A fitted model's guesses for materials that may not exist:

When monolayer WSi2N4 on VN(100) is calculated with ML-r²SCAN+rVV10, the work of adhesion W_adh for rigid separation is 0.43 J/m2. When CuZn(110)/PtTe2 monolayer is calculated with ML-r²SCAN+rVV10, the work of adhesion W_adh for rigid separation is 0.96 J/m2. When Os(0001)/arsenene monolayer is calculated with ML-r²SCAN+rVV10, the work of adhesion W_adh for rigid separation is 1.97 J/m2. We ran ML-r²SCAN+rVV10 on Ag(111)/α-In2Se3 monolayer (octahedral In down) and found that its work of adhesion W_adh for rigid separation is 0.87 J/m2.